Mg2PN3 (space group Cmc2_1, #36); ML-r2SCAN; c-axis electron effective mass: 0.5 m₀
Sc3LaRu (space group C2/m, #12); ML-r2SCAN; lowest Drude plasma frequency: 1.7 eV